{"formula": "Mo4NiV5(100) surface", "sg": "#123", "xc": "ML-DFT-PBEsol", "E_surf [J m⁻²]": 3.07}